Approximate values from a learned model for possibly hypothetical materials (not simulated directly).

ML-r2SCAN gives a ZnSiP<sub>2</sub>(101) slab (space group I-42d) (from the bulk band edges) an ionization potential of 5.15 eV.
ML-r2SCAN gives the (10-11) surface of GdIn13Se21 (space group R3) (from the bulk band edges) an ionization potential of 6.12 eV.
ML-r2SCAN gives the (01-11) surface of RuS2 (space group P3m1) (from the bulk band edges) an ionization potential of 5.61 eV.
ML-r2SCAN predicts that the (0001) surface of LiBrO3 (space group R-3c) (from the bulk band edges) has an ionization potential of 6.73 eV.
ML-r2SCAN+U predicts that a CaLaFeTiO<sub>6</sub>(010) slab (space group Pc) (from the bulk band edges) has an ionization potential of 6.33 eV.
ML-HSE06 gives an InGeTaSe<sub>5</sub>(101) slab (space group P-1) (from the bulk band edges) an ionization potential of 5.57 eV.
ML-HSE06 gives the (100) surface of Y2Fe4O9 (space group Pbam) (from the bulk band edges) an ionization potential of 5.90 eV.
ML-r2SCAN predicts that a Rb<sub>3</sub>CuO<sub>3</sub>(001) slab (space group P-1) (from the bulk band edges) has an ionization potential of 2.35 eV.
ML-HSE06 gives a RbLaHfO<sub>4</sub>(100) slab (space group P4/nmm) (from the bulk band edges) an ionization potential of 5.09 eV.
ML-r2SCAN+rVV10 predicts that the (001) surface of C2H3NaS3 (space group P21/c) (from the bulk band edges) has an ionization potential of 5.52 eV.
ML-r2SCAN+rVV10 predicts that a Bi<sub>2</sub>SO<sub>4</sub>(001) slab (space group Fddd) (from the bulk band edges) has an ionization potential of 5.54 eV.
ML-HSE06 gives the (116) surface of CuGa2SbSe2 (space group I-4m2) (from the bulk band edges) an ionization potential of 5.12 eV.
ML-HSE06 gives a FrCs<sub>2</sub>Tl<sub>3</sub>(010) slab (space group Cc) (from the bulk band edges) an ionization potential of 2.20 eV.
ML-r2SCAN predicts that a SrSn<sub>2</sub>O<sub>3</sub>(111) slab (space group C2/c) (from the bulk band edges) has an ionization potential of 4.29 eV.
ML-HSE06 gives a K<sub>3</sub>AgMo<sub>2</sub>O<sub>8</sub>(0001) slab (space group P-3m1) (from the bulk band edges) an ionization potential of 6.14 eV.
ML-HSE06 gives the (100) surface of Bi2W3O12 (space group Pbcn) (from the bulk band edges) an ionization potential of 8.26 eV.